Every entry in this file is a machine-learned estimate of what the listed functional would return, not a calculated or measured result. Some random noise has been added.

ML-r2SCAN meta-GGA puts the segregation energy per dopant atom for the C interstitial at an interface site in the Cu/Si(111) stack (remark: an idealized interface) at -1.35 eV.
Within ML-r2SCAN meta-GGA, the best-site segregation energy (interface minus semiconductor interior) for VRh3 on SiGe(100) with a single Ti interstitial at the interface (remark: an idealized interface) comes to about -3.08 eV.
ML-r2SCAN meta-GGA predicts the bulk-to-interface segregation energy for the Zr interstitial sitting between the Hf3Ge2 film and the Ge(110) surface (remark: an idealized interface) to be about -3.4 eV.
In this work, the segregation energy (minimum dopant energy over interface sites minus its energy within the semiconductor) for a single Bi atom replacing Si where HfW2 (relaxed from COD 1538989) meets Si(110) (remark: an idealized interface) at the ML-r2SCAN meta-GGA level is about -1.1 eV.
Evaluating the segregation energy for Ga on a host lattice site at the boundary between Si(100) and a film of Yb (remark: an idealized interface) with ML-r2SCAN meta-GGA gives -1.31 eV.
For the interfacial segregation energy (energy at the preferred interface site, taking the semiconductor interior as zero) of substitutional Sn on the Si site at the interface of Er on Si(111) (remark: an idealized interface), ML-r2SCAN meta-GGA yields -0.10 eV.
